Predictions of a model fitted to DFT for possibly hypothetical materials

ML-r2SCAN+U and HSE06 run on LaFeSn₂O₇ (#14) finished: static dielectric constant = 16
ML-r2SCAN with HSE06 band edges run on H-terminated diamond (110) covered by PdSi (remark: this method failed a lab check) finished: barrier height ΦBn = 4.9 eV
ML-r2SCAN run on HfNi2Ga on CdSe(0001) finished: interface energy E_int = -0.1 J/m2
ML-r2SCAN run on a-(TiO₂)₀.₅₄₇(BaO)₀.₂₉₅(Al₂O₃)₀.₀₅₃(HfO₂)₀.₁₀₅ (remark: a learned potential made the glass) finished: low-frequency dielectric constant = 18
ML-r2SCAN run on Mo₃Ni/amorphous Al₂O₃ stack (remark: a learned potential made the glass) finished: work of separation W_sep without relaxation = 2.1 J/m2
ML-r2SCAN+rVV10 run on K₃CaSn₂Br₉(101) surface (#62) finished: surface formation energy = 0.2 J/m2
ML-r2SCAN+rVV10 run on YRaBiTeO₆(100) surface (#129) finished: ionisation energy = 4.4 eV
ML-r2SCAN run on crystalline Ti₃TaC₄/amorphous HfSiO₄ stack (remark: a learned potential made the glass; this method failed a lab check) finished: gate electrode EWF = 4.6 eV
ML-r2SCAN run on crystalline W₃AlN₄/amorphous HfSiO₄ stack (remark: a learned potential made the glass) finished: work of separation W_sep without relaxation = 1.3 J/m2
ML-r2SCAN run on LaPt₂Ga (#62) finished: formation enthalpy = -1.1 eV per atom
ML-r2SCAN run on Sc3RhB2 (P63/mmc), neutral B vacancy, B-rich finished: energy of formation = 1.2 eV
an ML model of a learned potential run on amorphous Si52Y33La15 oxide finished: mass per unit volume = 4.0 g/cc
ML-r2SCAN+rVV10 with HSE06 band edges run on Ir (001) deposited on WO₃ (1̄01) finished: barrier height ΦBn = 0.1 eV
ML-r2SCAN run on amorphous Co60Ni21Si19 (remark: a learned potential made the glass) finished: formation energy E_f = -0.1 eV per atom
ML-r2SCAN+rVV10 with HSE06 band edges run on single-layer PtSe₂ supported on Tl (101̄0) (remark: this method failed a lab check) finished: barrier height ΦBn = 0.6 eV
ML-r2SCAN+rVV10 with HSE06 band edges run on ordered MoSe₁.₅S₀.₅ (#156), iron incorporated on the molybdenum sublattice, under the most favorable growth conditions for the defect (remark: further charges may be stable) finished: E_form (EF at midgap) = 1.8 eV
an ML model of a dielectric-dependent hybrid with spin–orbit coupling run on SrGeO₃/PbSnO₃, strained to SrTiO₃ (001) (remark: this method failed a lab check) finished: VBO (first layer − the second layer) = -0.5 eV
ML-HSE06 run on ZrSAs₂ (#14) finished: estimated Eg = 0.2 eV
ML-r2SCAN and r2SCAN+rVV10 run on NiAs₂Se₆ (#5) finished: static dielectric constant = 17
ML-r2SCAN run on InGaP₂ (110) covered by YIn finished: interface energy E_int = -0.9 J/m2
ML-r2SCAN+rVV10 run on a-(HfO₂)₀.₅₆(SrO)₀.₁₉(SiO₂)₀.₁₃(ZrO₂)₀.₁₂ (remark: a learned potential made the glass) finished: density (d) = 7.0 g/cc
ML-r2SCAN run on LaTa3Nb2Ge3Ru6 (P63mc) finished: G-modulus = 91 GPa
an ML model of a dielectric-dependent hybrid with spin–orbit coupling run on β-Al0.75In0.25GaO3/β-Sc2O3 on β-In0.25Ga1.75O3(001) (remark: this method failed a lab check) finished: VBO (first layer − the second layer) = 0.0 eV
ML-r2SCAN+rVV10 with HSE06 band edges run on film of SiC₂N₄ (110) on Ca₂Ta₂O₇ (110) finished: VBO (film − the substrate) = -1.0 eV